Formula  Symmetry  Theory  Predicted band gap [eV]
La3 Si1 Te2  Immm  ML-r2SCAN+rVV10  0.0